Machine-learning estimates, not calculations

A complex of a Mn_Hf substitution and a vacant O site in monoclinic HfO2 was studied in estimated HSE06, where its Fermi-level-dependent binding energy at the host's own trapped hole's level equals -0.42 eV.